tetragonal PtAlIn₂ (P4/mmm); ML-r2SCAN; ωp,min 6.32 eV
monoclinic Th₂NaCs₃Te₆ (C2/m); ML-r2SCAN+rVV10; estimated smallest direct gap including spin–orbit coupling (SOC) 1.95 eV
triclinic InSiS₂ (P-1); ML-r2SCAN; elastic stiffness C44 10.3 GPa
orthorhombic Ir₈Mg₂Sb (Pmm2); ML-r2SCAN; unscreened intraband plasma energy 3.42 eV